Estimates, from a fitted model

# ML-estimated highest phonon frequency [cm-1]; ML-estimated total thermal conductivity [W/(m K)]; ML-estimated enthalpy of formation from the elements [eV/atom]; ML-estimated Vickers hardness [GPa]; ML-estimated Debye temperature [K]
Li3La4Sb6 | 260 1.47 -1.11 2.79 241
Fe2As3H6P2NO11 | 2286 1.63 -1.37 2.94 367
Ba2MnS4 | 426 0.94 -1.73 2.21 234
LiBiI4 | 221 0.388 -0.70 0.64 123
CaCo2Cu6S3O19 | 1130 2.29 -1.42 5.7 404
KPW2O9 | 1238 2.35 -2.34 5.3 330
Tl2S3 (space group R3m, No. 160) | 386 0.68 -0.23 0.62 138
CsAg3I4 | 144 0.170 -0.69 0.411 91.6
NiH2 | 1176 40.3 0.01 4.65 589
BaTi(GeO3)3 | 940 2.05 -2.46 7.1 438
Sr2FeSO6 | 1036 2.29 -2.46 5.4 402
Na4O6 | 905 3.00 -1.07 1.81 402
KB | 949 18.2 0.08 1.90 263
Zr2.86N3.6O0.4 | 712 5.4 -1.97 20.8 571
Fe0.6Mn1.4Mo3O8 | 790 4.89 -2.00 6.8 437
B2NiPtO6 | 1195 11.8 -1.78 12.0 562